According to ML-r²SCAN, F4Fr2H in P4/mmm has an effective hole mass of 10.3 m0. At the ML-r²SCAN+rVV10 level, the potassium scandium nitride K3ScN2 in Ibam shows an effective hole mass of 1.97 m0. According to ML-r²SCAN, Cu3Ni2PbSe9TbTi2 in P2_1/m has an effective hole mass of 1.26 m0. At the ML-r²SCAN+rVV10 level, Cl2K3NaO2Rb2 in P-1 shows an effective hole mass of 7.1 m0. At the ML-r²SCAN+rVV10 level, Sr2CaPbS4 in P2/m shows an effective hole mass of 0.72 m0. According to ML-r²SCAN, the calcium chromium thorium nitride CaCrThN4 in P2_1/m has an effective hole mass of 2.03 m0. According to ML-r²SCAN+U, KAl2P3O9 in P63/mmc has an effective hole mass of 1.92 m0. According to ML-r²SCAN+rVV10, the rubidium actinium neptunium sulfide Rb3Ac3NpS8 in Cmmm has an effective hole mass of 7.1 m0.